amorphous gallium-silicon-arsenic-tellurium-selenium (9 at.% Ga, 18 at.% Si, 26 at.% As, 37 at.% Te and 10 at.% Se)
functional: an ML model of a learned potential
ρ: 4.53 g cm⁻³

a-Al17.6Ta9.7La7.5Si1.1O64.1
functional: an ML model of a learned potential
ρ: 5.43 g cm⁻³

amorphous germanium-silicon-arsenic-sulfur (22 at.% Ge, 12 at.% Si, 23 at.% As and 43 at.% S)
functional: an ML model of a learned potential
ρ: 3.11 g cm⁻³

a-Mg23Si18O59
functional: an ML model of a learned potential
ρ: 2.68 g cm⁻³

amorphous gallium-arsenic-selenium-sulfur (8 at.% Ga, 3 at.% As, 74 at.% Se and 15 at.% S)
functional: an ML model of a learned potential
ρ: 3.89 g cm⁻³

amorphous silicon-arsenic-tellurium (16 at.% Si, 16 at.% As and 68 at.% Te)
functional: an ML model of a learned potential
ρ: 4.93 g cm⁻³

a-Si18.4Y17.2Ti3.5O43.2N17.6
functional: an ML model of a learned potential
ρ: 4.00 g cm⁻³

a-Ge20.6Ta12.1O59.3N8.1
functional: an ML model of a learned potential
ρ: 4.93 g cm⁻³